# Predictions of a model fitted to DFT (not simulated directly)

ML-r2SCAN gives Y2IrIn3 [P6_3/mmc, No. 194] a bulk modulus of 94 GPa.

ML-r2SCAN+rVV10 predicts that BaSr2SnSe4 [Imma, No. 74] has a bulk modulus of 46.0 GPa.

ML-r2SCAN+D4 gives FrLiPbS2 [C2/m, No. 12] a bulk modulus of 20.5 GPa.

ML-r2SCAN+rVV10 gives Ac2MoO5Br2 [P2/c, No. 13] a bulk modulus of 59 GPa.

ML-r2SCAN gives SrMgAg [Pnma] a bulk modulus of 34.4 GPa.

ML-r2SCAN gives Zn3Y3N5 [P-1, No. 2] a bulk modulus of 144 GPa.

ML-r2SCAN+rVV10 gives Sr5Bi3O [Ima2] a bulk modulus of 34.1 GPa.

ML-r2SCAN+rVV10 predicts that Li5Ga2Rh3N9 [P-3m1, No. 164] has a bulk modulus of 148 GPa.